Estimates, from a fitted model

# ML-estimated volume per atom [Å³]; ML-estimated characteristic Debye temperature [kelvin]
K2Ga2GeSe6 28.3, 182
Cr3 Y1 16.19, 377
FeClTe0.75O0.25 23.2, 195
Br7 Co1 S1 31.3, 123
Al1 Na4 O10 P1 Ti2 12.22, 538
B1 N2 Sc1 10.08, 678
Cl1 Cr2 In1 S4 (space group C2/m) 19.16, 291
B9 K4 Se9 (space group P$\bar{1}$) 23.2, 204
La2 S10 Se1 Te2 25.3, 220
KCaZn2B2O6F 12.63, 408
F12 O1 Te3 Tl2 17.11, 172
AsSi6H5S2N2 16.80, 309
Al4 Ca2 O11 Y2 10.59, 698
Ba2Be3F10 13.04, 349
Al1 Ge2 O5 12.87, 457
Cd3 K2 S8 Si2 24.6, 229